Estimated by a model fitted to DFT

Crystal  Functional  Work of interfacial separation [J/m^2]
P63/mmc V2GaC(0001) on Fd-3m ScNi2(111)  ML-estimated r2SCAN+rVV10  5.5